non-crystalline Si0.74B0.26O0.416N0.97
functional: ML-r2SCAN+rVV10
remark: a learned potential made the glass
mean bond length: 1.65 Å

dicobalt phosphide [Fm-3m]
functional: ML-r2SCAN
reflectance (450 nm): 47 %

strontium monotelluride (110) surface [Pm-3m]
functional: ML-r2SCAN+rVV10
tensile surface stress averaged over directions: 0.9 N/m

Mn3O5(OH) [Cm]
functional: ML-r2SCAN+U shifted to the HSE06 gap
refractive index at long wavelengths: 2.4